| Crystal | Symmetry | System | Theory | Ionization energy [eV] |
|---|---|---|---|---|
| (112) SnSeO4 surface | I-4m2, #119 | from the bulk band edges | ML-DFT-HSE06 | 8.14 |
| H10C10N8O3 | Amm2 | (011) surface, from the bulk band edges | ML-DFT-HSE06 | 7.02 |
| KLaSiO4 | P21/c | (11-1) surface, from the bulk band edges | ML-DFT-HSE06 | 6.19 |
| (001) BaGeP2O8 surface | C2/m, #12 | from the bulk band edges | ML-DFT-r2SCAN | 4.12 |
| ZnSc5GaAl4O16 | P21/m | (013) surface, from the bulk band edges | ML-DFT-HSE06 | 7.65 |
| (110) ZrSrSiO5 surface | C2/c, #15 | from the bulk band edges | ML-DFT-r2SCAN | 7.02 |
| (110) Sb2SiO5 surface | Cmc2_1, #36 | from the bulk band edges | ML-DFT-HSE06 | 6.16 |
| (111) NbSr7Si2N9 surface | P2_1/m, #11 | from the bulk band edges | ML-DFT-HSE06 | 2.63 |
| ScAsS3 | Pnma | (001) surface, from the bulk band edges | ML-DFT-HSE06 | 6.39 |
| SnSbGaS4 | P21 | (102) surface, from the bulk band edges | ML-r2SCAN+rVV10 | 5.65 |
| (20-1) NbGa4O8 surface | C2/m, #12 | from the bulk band edges | ML-DFT-HSE06 | 6.51 |
| cesium tetrachloromanganate(II) (Cs2MnCl4) | I4/mmm, #139 | (001)-oriented surface, from the bulk band edges | ML-r2SCAN+U+rVV10 | 5.39 |
| Al2CTe | I-42d | (110) surface, from the bulk band edges | ML-DFT-r2SCAN | 5.23 |
| potassium ditungstate (K2W2O7) | Cmce, #64 | (100)-oriented surface, from the bulk band edges | ML-DFT-r2SCAN | 5.79 |
| Sr6LaMn(BO3)6 | P-1 | (100) surface, from the bulk band edges | ML-r2SCAN+U | 4.94 |
| NiMn2O5 | Pbam | (010) surface, from the bulk band edges | ML-r2SCAN+U | 7.20 |